Machine-learning estimates, not calculations

Calculations on the MoP(10-10)/CuS(0001) interface with ML-estimated r2SCAN+rVV10 yield a work of separation of 1.63 J/m². Calculations on I4/mmm In(101) on C2/c GdNbO4(010) with ML-estimated r2SCAN+rVV10 (remark: this method failed a lab check: work of separation) yield a work of separation of 0.41 J/m². Calculations on CoAl(110) on a Sc-ended aluminium diboride-type ScB2(11−21) substrate with ML-estimated r2SCAN+rVV10 (remark: this method has passed no lab check, and failed one on pairs that react) yield a work of separation of 2.33 J/m². With ML-estimated r2SCAN+rVV10, we obtain for Cmcm NbB(001) on R-3c GaF3(0001) (remark: this method failed a lab check: work of separation) a work of separation of 2.5 J/m². With ML-estimated r2SCAN+rVV10, we obtain for the Ni3B(001)/Rh(100) interface a work of separation of 5.08 J/m². Calculations on the Cu2CdSnTe4(001)/ThSe2(100) interface with ML-estimated r2SCAN+rVV10 yield a work of separation of 0.33 J/m².